Surrogate-model predictions

Pm-3m CoGa(110) with a Pm-3m ScRh3(110) overlayer was studied in estimated r2SCAN+rVV10, where its work of separation equals 4.1 J/m².
P63/mmc InGaO3(11-20) with a Fm-3m KH(110) overlayer was studied in estimated r2SCAN+rVV10, where its work of separation equals 1.4 J/m².
Within estimated r2SCAN+rVV10, Pmmn RuB2(100) on P4/mcc NbTe4(111) is found to have a work of separation of 1.7 J/m².
Within estimated r2SCAN+rVV10, R-3m PtCoO2(11-20) with a Ccce AuSn4(010) overlayer is found to have a work of separation of 1.9 J/m².